Properties predicted by machine learning for known or invented materials.

Calculations on amorphous Si0.9Al0.1O1.19N0.51 on a GaN substrate with ML-r2SCAN with hybrid band edges (remark: a learned potential made the glass; this method failed a lab check) yield an electron barrier of 3.38 eV.
Calculations on melt-quenched amorphous Ta0.5Mg0.37H0.13 (2.640 g/cm3) with ML-r2SCAN+rVV10 (remark: a learned potential made the glass) yield a Young's modulus of 119 GPa.
With ML-HSE06, we obtain for Cs3RbZnF6 (I4/mcm) an electronic permittivity of 2.20.
With ML-r2SCAN, we obtain for Bi2B5O9F·H2O (P1) a hole mass of 4.1 m_e.
Calculations on an amorphous SiO2–HfO2 dielectric stack incorporating a layer of Sn–Be–O with cation fractions of 75% Sn and 25% Be with ML-r2SCAN (remark: a learned potential made the glass; this method failed a lab check; the HfO2 is largely crystalline) yield a threshold shift of 0.003 V.
Calculations on Mn5Cu15Hg5As5S12O18 (Cc) (at 300 K) with ML-r2SCAN yield an isotopically pure lattice thermal conductivity of 0.71 W/(m K).
Calculations on the crystalline TiWC2–amorphous ZrO2 interface with ML-r2SCAN (remark: a learned potential made the glass; this method failed a lab check) yield an effective work function of 4.11 eV.
With an ML model of a dielectric-dependent hybrid + spin-orbit coupling, we obtain for AgNbO3/PbGeO3 grown on LaGaO3(001) (remark: this method failed a lab check) a hole barrier from the first layer into the second of 0.06 eV.